# Properties predicted by machine learning for known or invented materials (not calculations)

zinc silicon phosphide (ZnSiP₂) [No. 115], (110) facet, from the bulk band edges
functional: ML-r2SCAN+rVV10
ionization potential: 5.43 eV

ErPt2 on Si(110)
functional: ML-r2SCAN with HSE06 band edges
remark: this method failed a lab check; 4f levels left out
Schottky barrier height for electrons: 0.60 eV

FeInB₂O₆ [No. 148]
functional: ML-r2SCAN+U
K0: 183 GPa

K2TeS4 [C2/m]
functional: ML-r2SCANh
low-frequency dielectric constant: 12.1

Ga₂BaSe₄ [No. 227]
functional: ML-r²SCAN
modulus of rigidity: 9.4 GPa

PbBa₂GeO₅ [No. 4], V_{O} migration, ion charge: -2, path: the easiest
functional: ML-HSE06 on a learned potential's paths
migration barrier: 0.46 eV

Rb₈Si₃Cl₂F₂₆ [No. 2], (31̄1) facet, from the bulk band edges
functional: ML-r²SCAN
ionization potential: 7.02 eV

Mg₄AuGe [No. 51]
functional: ML-r²SCAN
plasma frequency: 4.44 eV

fcc copper, tellurium dissolved at low concentration
functional: ML-r²SCAN
dissolution energy from the elemental solute: 1.29 eV

Sr₆TeO₆F₆ [No. 148], (011̄2) facet
functional: ML-r2SCAN+rVV10
surface energy per unit area: 0.90 J/m²

LaGdSc2O6 [P-1], Gd and Sc on each other's sites, charge: 0
functional: ML-r²SCAN
formation energy of a close antisite pair: 0.62 eV

Pt₃Sn(111)/Si₃N₄(101̄0) (β-silicon nitride type) stack
functional: ML-r2SCAN+rVV10
remark: this method failed a lab check
ideal work of separation (W_sep): 2.35 J/m²

WSe3 [P21/c], Se migration by the vacancy mechanism, charge: -2, path: the easiest
functional: ML-r2SCAN on a learned potential's paths
migration barrier: 0.94 eV

Mg₃NaSbO₆ [No. 5]
functional: ML-r2SCAN+U
estimated bandgap energy: 3.92 eV

Hg₂Cd₄Zn₆Cs₃As₉ [No. 156], (0001) facet
functional: ML-r2SCAN+rVV10
surface energy per unit area: 0.45 J/m²

TiZnFeGe [P-3m1], (01-11) surface
functional: ML-r²SCAN
electron work function: 4.17 eV

β-In₀.₅Ga₁.₅O₃/β-Al₀.₇₅In₀.₅Ga₀.₇₅O₃ interface (substrate: β-Al₀.₅In₀.₅GaO₃(2̄01))
functional: an ML model of a dielectric-dependent hybrid+SOC
remark: this method failed a lab check
conduction band discontinuity ΔEc (positive if higher in β-Al₀.₇₅In₀.₅Ga₀.₇₅O₃): 0.35 eV

ScBi₃Si₆O₁₈ [No. 143], neutral bismuth vacancy, Bi-rich growth conditions
functional: ML-r²SCAN
energy of formation: 7.64 eV

a-TePON (24.8 at.% Te, 13.9 at.% P, 15.3 at.% O and 46 at.% N)
functional: ML-r²SCAN
remark: a learned potential made the glass
dielectric constant κ (static): 18.1

Zn₄Al₄Er₃P₃S₁₃ [No. 1]
functional: ML-r2SCAN+rVV10
me*: 1.18 m_e

InY₂Zr [No. 123]
functional: ML-r²SCAN
plasma frequency: 3.03 eV

β-Ga2O3/β-AlGaO3 on β-Al0.75In0.5Ga0.75O3(010)
functional: an ML model of a dielectric-dependent hybrid+SOC
remark: this method failed a lab check
conduction band discontinuity ΔEc (positive if higher in β-AlGaO₃): 1.02 eV

LuTaO₄(010) [P2/c]/Ta₂B(001) [I4/mcm] stack
functional: ML-r2SCAN+rVV10
remark: this method failed a lab check
separation work: 2.70 J/m²

ML PdS₂ in contact with Pt₃Sn(111)
functional: ML-r2SCAN+rVV10
work per unit area to rigidly separate the interface: 1.09 J/m²

VNbBr₆O₂ [No. 13], niobium vacancy, growth conditions giving the lowest defect formation energy
functional: ML-r2SCAN+rVV10 with HSE06 band edges
remark: further charges may be stable
defect formation enthalpy with the Fermi energy at midgap: 3.64 eV

LiSrSiSe₂F₉ [No. 62]
functional: ML-r²SCAN
remark: without LO-TO splitting
highest phonon wavenumber at q = 0 (without LO–TO splitting): 850 cm-1

amorphous Si58Hf33B9 oxide
functional: ML-r2SCAN with HSE06's shift
remark: a learned potential made the glass; this method failed a lab check
estimated optical band gap (Tauc): 6.20 eV

Ba2La2O5 [I41/acd]
functional: ML-r²SCAN
low-frequency dielectric constant: 30.0

Mn₂VAs [No. 225]
functional: ML-r²SCAN
K0: 91 GPa

amorphous silicon gallium oxide (Si₀.₆₂Ga₀.₃₈O₁.₈₁)
functional: ML-r2SCAN+rVV10
remark: a learned potential made the glass
energy of formation ΔEf: -2.58 eV per atom

amorphous silicon lanthanum bismuth niobium oxide (Si₀.₃₅La₀.₂₉Bi₀.₁₉Nb₀.₁₇O₁.₈₄₅)
functional: ML-r2SCAN with HSE06's shift
remark: a learned potential made the glass; this method failed a lab check
estimated optical band gap (Tauc): 4.28 eV

YScO₃(110) [Pnma]/SrN₆(011) [Fddd] stack
functional: ML-r2SCAN+rVV10 with HSE06 band edges
valence band discontinuity ΔEv (positive if higher in YScO₃): 0.07 eV